Estimated by a model fitted to DFT

ML-r²SCAN+rVV10 gives a pentatungsten trisilicide (100) [I4/mcm]/dinickel germanide (001) [Pnma] junction a separation work of 3.6 J/m^2.

ML-r²SCAN+rVV10 gives a ZrPtGe (100) [Pnma]/zirconium trialuminide (001) [I4/mmm] junction a separation work of 3.6 J/m^2.

ML-r²SCAN+rVV10 gives cobalt aluminide (110) in contact with magnesium silicon nitride (100) (β-NaFeO2 structure) (remark: this method failed its lab check) an ideal work of separation (W_sep) of 2.2 J/m^2.

ML-r²SCAN+rVV10 predicts that a titanium (10-10) [P63/mmc]/Ta4AlC3 (0001) [P63/mmc] junction has a separation work of 4.6 J/m^2.

ML-r²SCAN+rVV10 gives P-3m1 TiTe2(0001) on Pnma MoGe2(101) a separation work of 0.9 J/m^2.

ML-r²SCAN+rVV10 gives an yttrium disilicide (103) [I41/amd]/iron platinum (100) [P4/mmm] junction a separation work of 3.5 J/m^2.

ML-r²SCAN+rVV10 gives a Sc3InN (100) [Pm-3m]/YGe3 (010) [Cmcm] junction a separation work of 2.8 J/m^2.

ML-r²SCAN+rVV10 gives a ruthenium (10-10) [P63/mmc]/potassium (100) [Im-3m] junction a separation work of 1.4 J/m^2.

ML-r²SCAN+rVV10 gives a ruthenium (10-10) [P63/mmc]/mercuric fluoride (100) [Fm-3m] junction (remark: this method failed a lab check: work of separation) a separation work of 2.5 J/m^2.

ML-r²SCAN+rVV10 predicts that an aluminum phosphide (111)B [F-43m]/PbTi3O7 (001) [P21/m] junction has a separation work of 0.9 J/m^2.

ML-r²SCAN+rVV10 gives a molybdenum disilicide (110) [I4/mmm]/hafnium monosilicide (001) [Pnma] junction a separation work of 3 J/m^2.

ML-r²SCAN+rVV10 predicts that I4/mcm W5Si3(100) on P-3m1 BaMg2Bi2(10-11) (remark: this method failed a lab check: work of separation) has a separation work of 1.4 J/m^2.

ML-r²SCAN+rVV10 predicts that an Y2BiO2 (103) [I4/mmm]/copper(I) bromide (110) [F-43m] junction (remark: this method failed a lab check: work of separation) has a separation work of 0.6 J/m^2.

ML-r²SCAN+rVV10 gives a hafnium carbide (100) [Fm-3m]/scandium tantalate (110) [P2/c] junction (remark: this method failed a lab check: work of separation) a separation work of 1.4 J/m^2.

ML-r²SCAN+rVV10 predicts that an erbium arsenide (100) [Fm-3m]/Th2N2Te (102) [I4/mmm] junction (remark: this method failed a lab check: work of separation) has a separation work of 1 J/m^2.

ML-r²SCAN+rVV10 gives I4/mmm Gd2BiO2(101) on Pm-3m HfRu(111) a separation work of 2.6 J/m^2.

ML-r²SCAN+rVV10 gives Immm K2PtS2(011) on F-43m BAs(110) a separation work of 0.3 J/m^2.

ML-r²SCAN+rVV10 gives a nickel (100) [Fm-3m]/yttrium disilicate (010) [C2/m] junction (remark: this method failed a lab check: work of separation) a separation work of 0.9 J/m^2.

ML-r²SCAN+rVV10 gives a LaMg2 (100) [Fd-3m]/rubidium telluride (110) [Fm-3m] junction (remark: this method failed a lab check: work of separation) a separation work of 0.5 J/m^2.

ML-r²SCAN+rVV10 predicts that C2/m Pt3Si(11-1) on Fm-3m YP(100) has a separation work of 2.2 J/m^2.

ML-r²SCAN+rVV10 gives a ScRh3 (100) [Pm-3m]/TmTl (110) [Pm-3m] junction a separation work of 3.8 J/m^2.

ML-r²SCAN+rVV10 predicts that magnesium (0001) in contact with hafnium oxide (110) (polar orthorhombic hafnia structure) (remark: this method failed a lab check: a work of adhesion's change between two substrates) has an ideal work of separation (W_sep) of 1.2 J/m^2.

ML-r²SCAN+rVV10 predicts that a K2PtS2 (001) [Immm]/cadmium tin arsenide (110) [I-42d] junction has a separation work of 0.3 J/m^2.

ML-r²SCAN+rVV10 predicts that Immm V3B4(110) on P6/mmm VB2(10-12) has a separation work of 4.5 J/m^2.